Surrogate-model predictions

Q: What does ML-predicted r2SCAN+rVV10 give for a F-43m ErAuSn(110)/F-43m BeS(110) junction?
A: The interfacial work of separation is 1.11 J m-2.

Task: estimate the ML-predicted r2SCAN+rVV10 result for a Pm-3m BaMoO3(100)/Pnnm In4Se3(100) junction (remark: this method failed a lab check: work of separation).
Answer: interfacial work of separation 1.13 J m-2

Task: estimate the ML-predicted r2SCAN+rVV10 result for Pm-3m RuAl(110) on R-3m Bi2Te2Se(0001) (remark: this method failed a lab check: work of separation).
Answer: interfacial work of separation 1.35 J m-2

Q: What does ML-predicted r2SCAN+rVV10 give for a P4/mmm TiAl(001)/P-3m1 SrZn2P2(10-11) junction (remark: this method failed a lab check: work of separation)?
A: The interfacial work of separation is 2.82 J m-2.